Estimates for ideal, clean interfaces

estimated r²SCAN+rVV10 predicts that Cmcm YSi(010) on P21/c As2S3(010) (remark: this method failed a lab check: work of separation) has a work per unit area to separate the interface into two free surfaces of 1.7 J m⁻².
estimated r²SCAN+rVV10 predicts that Pnma IrSi(011) on Fd-3m ZrW2(100) has a work per unit area to separate the interface into two free surfaces of 4.9 J m⁻².
estimated r²SCAN+rVV10 predicts that NaCl-type LuN (100) covered by monoclinic NbAs<sub>2</sub> (20-1) (remark: this method failed a lab check: work of separation) has a work per unit area to separate the interface into two free surfaces of 1.3 J m⁻².
estimated r²SCAN+rVV10 gives C15 NdMg<sub>2</sub> (100) covered by CsCl-type TmTl (110) a work per unit area to separate the interface into two free surfaces of 1.8 J m⁻².